At the ML-r²SCAN level, CaBi2 on InP(001) shows an interface energy of -0.23 J/m².
According to ML-r²SCAN, a TaCr2/GaN (10-10) stack has an interface energy of 1.55 J/m².
According to ML-r²SCAN, a Pt7Cu/Ge (110) stack has an interface energy of -1.24 J/m².
At the ML-r²SCAN level, a LaSi2/H-terminated diamond (110) stack shows an interface energy of -0.08 J/m².